orthorhombic Ba$_3$O$_2$Sc$_3$ in Cmcm, #63 | ML-r²SCAN | plasma energy: 1.64 eV
ErSb (100)/Sr$_2$Ta$_2$O$_7$ (010) interface | ML-r²SCAN+rVV10 with HSE06 band edges (remark: this method failed a lab check; 4f levels left out) | n-type barrier height: 0.07 eV
triclinic Li$_3$O$_{10}$V$_5$ in P1, #1, C substitutional on O ($\mathrm{C_{O}}$) | ML-HSE (remark: further charges may be stable) | (0/−) charge transition level above the VBM: 0.98 eV
monoclinic GaHf$_2$KO$_6$ in Cm, #8 | ML-GGA-PBEsol | static relative permittivity: 13.1
monoclinic Ba$_5$CaGa$_6$O$_{17}$ in Cm, #8 | ML-HSE | estimated bandgap energy: 4.28 eV
Si$_2$N$_2$O (110)/BAs (110) interface | ML-r²SCAN+rVV10 (remark: this method failed a lab check) | work of separation: 1.43 J/m^2
tetragonal CrMnNbO$_{12}$S$_3$ in P4/mbm, #127 | ML-r²SCAN+U and HSE06 | static relative permittivity: 10.6
tetragonal CuHfSn$_2$ in P4/nmm, #129 | ML-r²SCAN | plasma energy: 4.74 eV
InAs0.9375P0.0625/InP on InSb(110) | ML-HSE06 with spin–orbit coupling (remark: this method failed a lab check) | valence-band edge of InAs$_{0.9375}$P$_{0.0625}$ above that of InP: 0.16 eV
triclinic AsIrSe$_4$ in P$\bar{1}$, #2, temperature: 300 | ML-r²SCAN+rVV10 | lattice contribution to the thermal conductivity at 300 K (directional average, single isotope per element, r2SCAN + BTE): 3.7 W/(m·K)
orthorhombic Ge$_3$S$_6$Sc$_{12}$Se$_9$Ti$_4$ in Pnnm, #58 | ML-r²SCAN+rVV10 | modulus of elasticity in shear: 60 GPa
cubic Al$_{32}$N$_{31}$P in P$\bar{4}$3m, #215, neutral Al vacancy ($\mathrm{V_{Al}}$), Al-rich conditions | ML-r²SCAN | defect formation enthalpy ΔH$_f$: 6.55 eV